Estimated by a model fitted to DFT

crystal & method & remark & W_sep [J/m^2] \\
\hline
film of bcc niobium(100) on cubic niobium carbide (100) & surrogate r2SCAN+rVV10 & - & 4.77 \\
Fm-3m Co2FeAl(100) on Fm-3m NaCl(110) & surrogate r2SCAN+rVV10 & this method failed a lab check: work of separation & 0.78 \\
film of orthorhombic La2TiO5(100) on rhombohedral RbLaO2(10-14) & surrogate r2SCAN+rVV10 & - & 1.17 \\
film of rhombohedral Ca2PI(0001) on tetragonal bismuth oxyselenide (103) & surrogate r2SCAN+rVV10 & - & 0.22 \\